## K11RbNa6Te6S3 [P-1], at 300 kelvin
ML-r²SCAN+rVV10 results
tunnelling percent of conductivity: 24.7

## Pr2NiRuO6 [P21/c], at 300 kelvin
ML-r²SCAN+U results
tunnelling percent of conductivity: 7.3

## BaLi7Bi3Te2Se4 [P-1], at 300 kelvin
ML-r²SCAN+rVV10 results
tunnelling percent of conductivity: 16.4

## YSeBr [Pnma], at 300 kelvin
ML-r²SCAN+rVV10 results
tunnelling percent of conductivity: 3.9